However they are worded, all statements below give machine-learned estimates of the named method's results, not calculations or measurements. Some random noise has been added.

For the Nb(110)/Ta-ended TaN(0001) (tungsten carbide structure) interface after the addition of Cl at an areal density of 7.2 nm^-2 (remark: this method has passed no lab check, and failed one on pairs that react), the work of separation at the surrogate r2SCAN+rVV10 level of theory is 0.8 J/m².
The surrogate r2SCAN number for the relaxed film-substrate work of separation of an interface holding an amount of S equivalent to 0.86 ML between K(110) and B-ended Ta2B(001) (CuAl2 structure) (remark: not checked against measurements) is about 0.7 J/m².
Entry for a single O interstitial attached to the dopant-decorated vacancy C3V in Si: surrogate HSE06 trap binding energy (last interstitial only, all species neutral, positive if trapped) = 1.1 eV.
For the dopant segregation energy (best interface site relative to the semiconductor interior, negative if the interface is preferred) of the Mo3Ge/Si(110) heterointerface hosting an interstitial Li atom (remark: an idealized interface), surrogate r2SCAN yields about -0.9 eV.
At the surrogate HSE06 level, the binding energy for Cu occupying one Si site and the N-on-O substitution in adjacent positions in the hafnon, HfSiO4 lattice (remark: all defects neutral) is 0.6 eV.
What does surrogate r2SCAN give for the dopant segregation energy of the Ag interstitial placed at the amorphous Tm0.9Zn0.1O1.45-on-Ge(001) interface (remark: an idealized interface; a learned potential made the glass)? -2.1 eV.
Surrogate r2SCAN+rVV10 work of adhesion (energy per area to part the interface into relaxed surfaces, leaving the impurity where the energy is lower) for the Cr(110)/MnP-type NiGe(011) boundary decorated with N at 1/3 monolayer coverage (remark: this method has passed no lab check, and failed one on pairs that react): about 1.9 J/m2.
This section concerns Pd occupying one Ge site adjacent to H at an interstitial site in germanium, whose binding energy (drop in energy from two distant neutral defects to one neutral pair) in surrogate HSE06 is 2.1 eV.
We consider the Ge vacancy and Mg substituting for Ge side by side in SiGe, ordered as zinc blende (the real alloy is random), for which the surrogate HSE06 pair binding energy (neutral charge states, negative if unbound) is 2.34 eV.
Next is the Sb/SiGe(110) heterointerface hosting the Ag_i defect (remark: an idealized interface), where surrogate r2SCAN puts the dopant segregation energy (positive if the dopant prefers the semiconductor interior to every interface site) at -2.1 eV.
